Estimates for ideal, clean interfaces

Pnma PdSi(101)/Fd-3m Ge(111) stack by estimated r2SCAN+rVV10 (remark: this method failed a lab check: work of separation) => work of separation 1.91 J/m²
C2/m MgV2O6(001)/Fm-3m CeO2(110) stack by estimated r2SCAN+rVV10 => work of separation 0.65 J/m²
P63/mmc Tm(0001)/Fm-3m YH2(111) stack by estimated r2SCAN+rVV10 => work of separation 2.04 J/m²
Pnnm CrB4(101)/Fm-3m LaN(100) stack by estimated r2SCAN+rVV10 (remark: this method failed a lab check: work of separation) => work of separation 1.87 J/m²